Surrogate-model predictions for possibly hypothetical materials (not first-principles results).

* C4H16Br6N2Sn [R-3], N_H defect: ML-DD-RSH-CAM (remark: further charges may be stable) (0/1-) CTL above the VBM 3.91 eV
* BaMg2As2 [P-3m1], (10-14) surface: ML-r2SCAN+rVV10 specific surface energy 0.68 J/m^2
* film of Ta on AlN (000-1): ML-r2SCAN with HSE06 band edges (remark: this method failed a lab check) Ec − EF at the interface 1.71 eV
* Zn2V3O8 [P4332], (310) surface: ML-r2SCAN meta-GGA r2SCAN-calculated adsorption energy E_ads for H2O -0.97 eV
* Re (0001)/CaWO4 (112) stack: ML-r2SCAN+rVV10 (remark: this method failed a lab check) interfacial work of separation 1.00 J/m^2
* BaPr2Sb4(112) surface [P-4m2]: ML-r2SCAN+rVV10 specific surface energy 0.78 J/m^2
* PtPd4Si4(102) surface [Amm2]: ML-r2SCAN meta-GGA specific surface energy 1.27 J/m^2
* LuLaSe3 [R3c]: ML-r2SCAN meta-GGA predicted VBM–CBM gap 2.33 eV
* Eu2MoO8As [I-4]: ML-r2SCAN meta-GGA modulus of elasticity in shear 43.6 GPa
* RhCu2Cl6 [C2/c]: ML-r2SCAN+rVV10 formation enthalpy -0.74 eV atom⁻¹
* a-SrHfInOx (Sr:Hf:In = 45:33:22): ML-r2SCAN meta-GGA (remark: a learned potential made the glass) static dielectric constant ε0 15.0
* Bi2BaO5 [Cmcm]: ML-r2SCAN meta-GGA predicted VBM–CBM gap 0.00 eV